Machine-learning estimates, not calculations

ML-estimated hybrid DFT (HSE06) run on baddeleyite (ZrO2), I_O-F_O pair finished: binding energy (positive = bound) for Fermi energy at the conduction band edge = 0.66 eV